Estimated by a model fitted to DFT

With surrogate r2SCAN+rVV10, we obtain for Pnnm In4Se3(010) on P4/nmm AgLaOS(102) a work of separation per unit area of 0.5 J/m².
With surrogate r2SCAN+rVV10, we obtain for the orthorhombic Ba2ZnBi2 (010)/orthorhombic Ag2BaSnSe4 (001) interface a work of separation per unit area of 0.6 J/m².
With surrogate r2SCAN+rVV10, we obtain for the bcc Nb (111)/bcc W (110) interface a work of separation per unit area of 5.1 J/m².
With surrogate r2SCAN+rVV10, we obtain for C2/c ZrMo2O8(20-1) on I-42m Cu2HgGeS4(001) a work of separation per unit area of 0.4 J/m².
With surrogate r2SCAN+rVV10, we obtain for the cubic LaTe (100)/cubic ScN (100) interface (remark: this method failed a lab check: work of separation) a work of separation per unit area of 0.8 J/m².
With surrogate r2SCAN+rVV10, we obtain for the hexagonal Ho (10-11)/cubic La (111) interface a work of separation per unit area of 2 J/m².
With surrogate r2SCAN+rVV10, we obtain for the tetragonal TaMoN (001)/chalcopyrite AgGaTe2 (110) interface (remark: this method failed a lab check: work of separation) a work of separation per unit area of 1 J/m².
Calculations on the tetragonal PdS (001)/tetragonal Ba2SnO4 (001) interface with surrogate r2SCAN+rVV10 yield a work of separation per unit area of 1 J/m².
With surrogate r2SCAN+rVV10, we obtain for the trigonal Ti2O (0001)/tetragonal Ba4As2O (001) interface (remark: this method failed a lab check: work of separation) a work of separation per unit area of 1.5 J/m².
Calculations on the rhombohedral CaCN2 (01-12)/tetragonal CuAlS2 (110) interface with surrogate r2SCAN+rVV10 yield a work of separation per unit area of 1.3 J/m².
With surrogate r2SCAN+rVV10, we obtain for the fcc Pd (111)/hexagonal Ti (0001) interface a work of separation per unit area of 5.7 J/m².
With surrogate r2SCAN+rVV10, we obtain for the rhombohedral InSe (0001)/orthorhombic TlI (111) interface a work of separation per unit area of 0.2 J/m².
Calculations on the cubic PdCu3 (110)/orthorhombic RbO (011) interface with surrogate r2SCAN+rVV10 (remark: this method failed a lab check: work of separation) yield a work of separation per unit area of 0.6 J/m².
Calculations on the tetragonal AgAlS2 (101)/tetragonal AlGaAs2 (001) [zincblende (100)] interface with surrogate r2SCAN+rVV10 yield a work of separation per unit area of 0.9 J/m².
With surrogate r2SCAN+rVV10, we obtain for the hexagonal Nb3Te4 (10-10)/HfO2 (010) [Pbca] interface (remark: this method failed a lab check: work of separation) a work of separation per unit area of 1.3 J/m².
Calculations on the monoclinic SrBi2O4 (100)/cubic Cs2TeCl6 (110) interface with surrogate r2SCAN+rVV10 yield a work of separation per unit area of 0.2 J/m².
Calculations on the TiSi2 (111) [Fddd]/rhombohedral PdCoO2 (0001) interface with surrogate r2SCAN+rVV10 yield a work of separation per unit area of 4.8 J/m².
Calculations on Cmcm V2B3(010) on Fm-3m TbTe(100) with surrogate r2SCAN+rVV10 yield a work of separation per unit area of 2.3 J/m².
With surrogate r2SCAN+rVV10, we obtain for Ce(001) on Co-ended CoSi(111) (FeSi structure) (remark: this method has passed no lab check, and failed one on pairs that react) an interface separation energy of 3.5 J/m².
Calculations on the cubic SrTl (100)/monoclinic As2S3 (010) interface with surrogate r2SCAN+rVV10 (remark: this method failed a lab check: work of separation) yield a work of separation per unit area of 1.7 J/m².
Calculations on Pnma IrGe(011) on Pm-3m ScRh3(100) with surrogate r2SCAN+rVV10 yield a work of separation per unit area of 3.5 J/m².
Calculations on the hexagonal Ti (0001)/cubic LaS (100) interface with surrogate r2SCAN+rVV10 yield a work of separation per unit area of 2 J/m².
With surrogate r2SCAN+rVV10, we obtain for the ε-Cu15Si4 (110)/cubic ErAuSn (110) interface (remark: this method failed a lab check: work of separation) a work of separation per unit area of 2.6 J/m².
Calculations on the rutile RuO2 (100)/cubic MgAu (100) interface with surrogate r2SCAN+rVV10 yield a work of separation per unit area of 2.8 J/m².
With surrogate r2SCAN+rVV10, we obtain for the orthorhombic ZrGe2 (010)/tetragonal CaHCl (001) interface (remark: this method failed a lab check: work of separation) a work of separation per unit area of 0.7 J/m².
Calculations on the cubic CoAl2O4 (110)/palmierite-type Ba3V2O8 (01-12) interface with surrogate r2SCAN+rVV10 yield a work of separation per unit area of 1.6 J/m².
Calculations on an Y (0001) coating on Zr-terminated CaZrO3 (010) (orthorhombic perovskite structure) with surrogate r2SCAN+rVV10 (remark: this method failed a lab check: a work of adhesion's change between two substrates) yield an interface separation energy of 1.9 J/m².
With surrogate r2SCAN+rVV10, we obtain for the CsCl-type YbIn (110)/bcc Mo (111) interface a work of separation per unit area of 2.6 J/m².
Calculations on the C15 NdPt2 (110)/cubic ZrRu (100) interface with surrogate r2SCAN+rVV10 yield a work of separation per unit area of 4.1 J/m².
Calculations on Pnnm PtGe2(010) on Im-3m Ta(110) with surrogate r2SCAN+rVV10 yield a work of separation per unit area of 3.5 J/m².
Calculations on the orthorhombic InPO4 (011)/tetragonal AgTcO4 (001) interface with surrogate r2SCAN+rVV10 yield a work of separation per unit area of 0.9 J/m².
Calculations on Pnma SrCO3(001) on F-43m SiC(111)A with surrogate r2SCAN+rVV10 yield a work of separation per unit area of 1.4 J/m².